Output of a DFT surrogate.

HfFe2P2 (P-3m1), single Fe ↔ Hf site swap, charge: 0 by ML-r2SCAN -> defect formation energy E_form of a closely spaced antisite pair 2.89 eV
In0.125Al0.6875Ga0.1875N/Ga0.625Al0.375N, pseudomorphic on GaN(0001) by ML-HSE06 with spin–orbit coupling (remark: this method failed a lab check) -> conduction band offset (second layer relative to the first layer) 0.03 eV
Sc8GeO8 (Fm-3m), (110) surface by ML-r2SCAN -> WF 2.77 eV
Zr2Rh on InAs(110) by ML-r2SCAN with HSE06 band edges (remark: this method failed a lab check) -> n-type Schottky barrier height -0.49 eV
YBiF6 (P1) by ML-r2SCAN -> me* 1.71 m_0
Dy2Co7B3 (P6/mmm), (0001) surface by ML-r2SCAN -> energy of adsorption of OH (r²SCAN meta-GGA) -1.61 eV
Be2SnSiAs4 (I-4), Ag on Be's site, in the growth that favours it most by ML-r2SCAN with HSE06 band edges (remark: further charges may be stable) -> formation energy for EF in the middle of the band gap 0.68 eV
CuScSe2 (P3m1), neutral missing selenium atom (v(Se)), Se-rich by ML-r2SCAN -> energy of formation 3.14 eV
non-crystalline Hf0.87Al0.13OxNy (N/(N+O) = 0.23) by ML-r2SCAN+rVV10 (remark: a learned potential made the glass) -> formation energy E_f -3.18 eV/atom
KTa0.5Nb0.5O3/Ba0.5Ca0.5HfO3 on KNbO3(001) by an ML model of a dielectric-dependent hybrid with spin–orbit coupling (remark: this method failed a lab check) -> valence band offset (first layer relative to the second layer) 0.27 eV
OsO4 (C2/c) by ML-r2SCAN+rVV10 -> predicted energy band gap 3.49 eV
Sr2YSnN3 (I-42m), (101) surface by ML-r2SCAN -> VBM depth below vacuum 2.78 eV